# Learned estimates of DFT results for possibly hypothetical materials (not simulated directly)

Calculations on Au2MgSiTe2S2 [C2] (at 300 K) with ML-r2SCAN yield a phonon thermal conductivity of the isotopically pure crystal of 1.19 W/(m·K).
Calculations on YB3O6 [P21/c] with ML-r2SCAN yield a K0 of 172 GPa.
With ML-r2SCAN with HSE06 band edges, we obtain for Tb replacing Ca in Ca₂CuZn₂Sb₃ [C2, no. 5] (growth conditions most conducive to defect formation) (remark: further charges may be stable) an E_form (EF at midgap) of 0.89 eV.
With ML-r2SCAN+rVV10, we obtain for cubic NdZn (100) grown on hexagonal LaBr₃ (112̄0) (remark: this method failed a lab check) a work of separation (WoS) of 0.68 J/m^2.
With ML-r2SCAN, we obtain for Ti₃Nb on an a-HfO₂ substrate, interfacial oxygen 4.5 nm⁻² (remark: a learned potential made the glass; this method failed a lab check) a metal gate effective work function of 3.68 eV.
With ML-r2SCAN+U on a learned potential's paths, we obtain for O vacancy (Vac_O) diffusion in PdCrO₂ [R3̄m, no. 166] (path: the easiest) a diffusion energy barrier of 3.58 eV.
With ML-HSE06, we obtain for Mg₂Ga₂Te₅ [P3̄m1, no. 164] a predicted band gap of 0.67 eV.
Calculations on the (101̄) face of Pd₃AgSb [P2₁/m, no. 11] with ML-r2SCAN+rVV10 yield a surface formation energy of 1.39 J/m^2.
Calculations on C6H2Ag2As2O4 [P43] with ML-HSE06 yield a predicted band gap of 3.11 eV.
With ML-r2SCAN+rVV10 with HSE06 band edges, we obtain for an In vacancy defect in In₂Te₃ [Cc, no. 9] (remark: further charges may be stable) a (0/1-) CTL above the VBM of 0.20 eV.
With ML-r2SCAN+U, we obtain for Fe(SO₄)F [P1̄, no. 2] (remark: without LO-TO splitting) a highest Γ-point phonon frequency of 1197 cm⁻¹.
Calculations on (Y₂O₃)₀.₅₅(HfO₂)₀.₄₅ glass with ML-r2SCAN+rVV10 (remark: a learned potential made the glass) yield a material density of 6.42 g cm⁻³.
Calculations on Mn3Ag5 [P4/mmm] with ML-r2SCAN yield an intraband plasma frequency of 5.04 eV.
With ML-r2SCAN+rVV10, we obtain for Ac₂PbAt₂ [R3̄m, no. 166] a rigidity modulus of 11.0 GPa.
Calculations on W₃Ba on an a-HfO₂ substrate, interfacial oxygen 7 nm⁻² with ML-r2SCAN (remark: a learned potential made the glass) yield a W_sep (unrelaxed) of 2.37 J/m^2.
With ML-r2SCAN+rVV10 with HSE06 band edges, we obtain for tetragonal Mo₂N (100) deposited on cubic CoCr₂O₄ (100) (remark: this method failed a lab check) a Schottky barrier Φn of 1.98 eV.